Machine-learned estimates follow: all values approximate what the named method would give, and none is a calculation or measurement. Some random noise has been added.

Our ML-predicted r²SCAN estimate of the film-substrate work of separation (including relaxation, with the impurity remaining on the surface where it is more stable) for the interface between Ta(110) and HfO2(101) (tetragonal zirconia structure) containing Cl at 1 monolayer coverage (remark: not checked against measurements) is about 0.2 J/m2.
The ML-predicted r²SCAN number for the relaxed separation energy per unit area of CoSi2(110) (fluorite type) covered first with 6.7 H atoms per square nanometre and then with Sb(0001) (remark: not checked against measurements) is 0.48 J/m2.
For one Cr atom in an interstitial position at the interface of amorphous Al0.6Si0.4O1.7 on Si(001) (remark: an idealized interface; a learned potential made the glass), the segregation energy (negative when the best interface site is more stable than a site inside the semiconductor) at the ML-predicted r²SCAN level of theory is 0.10 eV.
Within ML-predicted r²SCAN, the interfacial dopant segregation energy for the P_Si substitutional defect placed at the GdSi (FeB type)-on-SiGe(110) interface (remark: an idealized interface) comes to -1.44 eV.
Using ML-predicted r²SCAN, we find that the interfacial dopant segregation energy for the VSi2/Si(110) interface with Pt at an interstitial site (remark: an idealized interface) is -2.32 eV.
Turning to the amorphous Al2Si2O7/Ge(001) interface with Bi at a site normally held by Ge (remark: an idealized interface; a learned potential made the glass), the ML-predicted r²SCAN interfacial segregation energy amounts to -1.16 eV.
The ML-predicted HSE06 functional places the association energy (isolated defects minus complex) for neutral defects for interstitial Fe next to interstitial Nb in β-Ga2O3 (C2/m) at about 0.6 eV.
According to ML-predicted r²SCAN, the bulk-to-interface segregation energy for one W atom in an interstitial position at an interface site in the Mo2B (relaxed from COD 1511240)/Si(001) stack (remark: an idealized interface) equals -2.7 eV.
Method: ML-predicted r²SCAN; property: segregation energy per atom (most stable interface position minus a position inside the semiconductor); structure: an interstitial N atom in the interfacial region of amorphous Zr0.7La0.3O1.85/Si(001) (remark: an idealized interface; a learned potential made the glass); value: -1.19 eV.
The value we adopt for the ML-predicted r²SCAN work of separation (relaxed separated slabs minus the joined interface, per unit area, with the impurity on its preferred side) of Pd(001) bonded to YOF(0001) (rhombohedral oxyfluoride type) with F at 0.80 monolayer coverage in between (remark: not checked against measurements) is 0.5 J/m2.
Property: interstitial-to-cluster binding energy; system: Na at an interstitial site trapped by the dopant-decorated vacancy C2V in silicon-I (remark: all defects neutral); ML-predicted HSE06 value: 3.3 eV.
This section concerns diamond cubic Si (Fd-3m) containing an extra Cu atom between lattice sites attached to a complex of one vacancy and four Ga on adjoining lattice sites, whose sequential binding energy (energy with which the preformed neutral cluster holds one further neutral interstitial) in ML-predicted HSE06 is about 2.0 eV.
Within the ML-predicted HSE06 approximation, the Eb (neutral defects, > 0 is attractive) for Br on O's site next to interstitial B in HfO2 (Pca21) takes the value -0.8 eV.
